Q: What does ML-HSE06 hybrid DFT give for N on S's site in La2GeS5 [C2/c] (remark: further charges may be stable)?
A: The transition level above valence band (0/-1) is 0.74 eV.

Q: What does ML-r2SCAN+rVV10 give for a (1-10)-oriented surface of Cu4(SO4)Te [P-1]?
A: The work function is 5.00 eV.